# Learned estimates of DFT results for possibly hypothetical materials (not simulated directly)

Calculations on amorphous Zn52W48 oxide with ML-DFT (r2SCAN) (remark: a learned potential made the glass) yield a static dielectric constant of 11.3.

With ML-DFT (r2SCAN), we obtain for Mg46W38H16 glass (mass density 2.060 g cm⁻³) (remark: a learned potential made the glass) a static dielectric constant of 14.8.

Calculations on Si–Al–La–O–N glass (29.9 at.% Si, 8.1 at.% Al, 2.4 at.% La, 28 at.% O and 31.6 at.% N) with ML-DFT (r2SCAN) (remark: a learned potential made the glass) yield a static dielectric constant of 8.7.

Calculations on amorphous B46Si32Al22 oxide with ML-DFT (r2SCAN) (remark: a learned potential made the glass) yield a static dielectric constant of 4.16.

Calculations on amorphous Hf44Nb23Mg19Al14 oxide with ML-DFT (r2SCAN) (remark: a learned potential made the glass) yield a static dielectric constant of 17.5.

Calculations on amorphous Te52Zn35Ga13 oxide with ML-DFT (r2SCAN) (remark: a learned potential made the glass) yield a static dielectric constant of 15.8.

With ML-DFT (r2SCAN), we obtain for FeSiH glass (atomic ratio Fe:Si:H = 33:53:14, 2.403 g/cc) (remark: a learned potential made the glass) a static dielectric constant of 17.5.

Calculations on Al15.5Zr10.2B8.1K6.9O59.3 glass with ML-DFT (r2SCAN) (remark: a learned potential made the glass) yield a static dielectric constant of 9.5.

Calculations on Hf–Y–Zr–O–N glass (19.6 at.% Hf, 14.5 at.% Y, 5.1 at.% Zr, 39.5 at.% O and 21.2 at.% N) with ML-DFT (r2SCAN) (remark: a learned potential made the glass) yield a static dielectric constant of 22.6.

Calculations on amorphous P68Al19Ti13 oxide with ML-DFT (r2SCAN) (remark: a learned potential made the glass) yield a static dielectric constant of 6.02.

With ML-DFT (r2SCAN), we obtain for Zn25.4Ge13.1W2.5O59 glass (remark: a learned potential made the glass) a static dielectric constant of 11.4.

With ML-DFT (r2SCAN), we obtain for amorphous Sn58Si25In17 oxide (remark: a learned potential made the glass) a static dielectric constant of 11.9.

With ML-DFT (r2SCAN), we obtain for TeSe glass (atomic ratio Te:Se = 9:91) (remark: a learned potential made the glass) a static dielectric constant of 10.2.

With ML-DFT (r2SCAN), we obtain for amorphous B71Y18P11 oxide (remark: a learned potential made the glass) a static dielectric constant of 6.20.

With ML-DFT (r2SCAN), we obtain for Zr27.9La6.5O65.6 glass (remark: a learned potential made the glass) a static dielectric constant of 24.4.

With ML-DFT (r2SCAN), we obtain for ZnAsSe glass (atomic ratio Zn:As:Se = 17:31:52) (remark: a learned potential made the glass) a static dielectric constant of 12.5.

Calculations on Ta11.9Hf11.5La9.6O67.1 glass with ML-DFT (r2SCAN) (remark: a learned potential made the glass) yield a static dielectric constant of 20.5.

Calculations on AlSiAsSe glass (atomic ratio Al:Si:As:Se = 16:21:33:30) with ML-DFT (r2SCAN) (remark: a learned potential made the glass) yield a static dielectric constant of 10.3.

With ML-DFT (r2SCAN), we obtain for amorphous Pt51Ge30Zn19 oxide (remark: a learned potential made the glass) a static dielectric constant of 11.4.

Calculations on Si–Al–O–N glass (34.5 at.% Si, 1.1 at.% Al, 52.2 at.% O and 12.2 at.% N) with ML-DFT (r2SCAN) (remark: a learned potential made the glass) yield a static dielectric constant of 4.64.

Calculations on Zn32.5Ga5.9Sn4.5Si2.3O54.9 glass with ML-DFT (r2SCAN) (remark: a learned potential made the glass) yield a static dielectric constant of 12.5.

With ML-DFT (r2SCAN), we obtain for Sn13.9In12.8Ga8.7Zn2.3O62.3 glass (remark: a learned potential made the glass) a static dielectric constant of 14.7.

Calculations on Si23.5Hf8.3P1.3O66.9 glass with ML-DFT (r2SCAN) (remark: a learned potential made the glass) yield a static dielectric constant of 5.80.

With ML-DFT (r2SCAN), we obtain for amorphous Al56Si44 oxynitride with 6% N (remark: a learned potential made the glass) a static dielectric constant of 6.49.

With ML-DFT (r2SCAN), we obtain for amorphous Ni77C14H9 at 2.501 g/cm³ (remark: a learned potential made the glass) a static dielectric constant of 15.9.

Calculations on Sc–B–W–O–N glass (25.4 at.% Sc, 14.6 at.% B, 1.7 at.% W, 44.9 at.% O and 13.4 at.% N) with ML-DFT (r2SCAN) (remark: a learned potential made the glass) yield a static dielectric constant of 15.3.

With ML-DFT (r2SCAN), we obtain for GaGeAsTe glass (atomic ratio Ga:Ge:As:Te = 13:7:10:70) (remark: a learned potential made the glass) a static dielectric constant of 25.4.

With ML-DFT (r2SCAN), we obtain for InGeTeSe glass (atomic ratio In:Ge:Te:Se = 21:38:15:26) (remark: a learned potential made the glass) a static dielectric constant of 28.3.

With ML-DFT (r2SCAN), we obtain for Ga25.2In11.4Ge2.8O60.6 glass (remark: a learned potential made the glass) a static dielectric constant of 12.6.

Calculations on Ta17.9Ti10.9Hf1.5O69.7 glass with ML-DFT (r2SCAN) (remark: a learned potential made the glass) yield a static dielectric constant of 22.1.

Calculations on Zr19.5Ti12.3Zn2.4O65.9 glass with ML-DFT (r2SCAN) (remark: a learned potential made the glass) yield a static dielectric constant of 25.2.

With ML-DFT (r2SCAN), we obtain for Al14.5Zn9.3In8.9Sn7.7O59.7 glass (remark: a learned potential made the glass) a static dielectric constant of 12.5.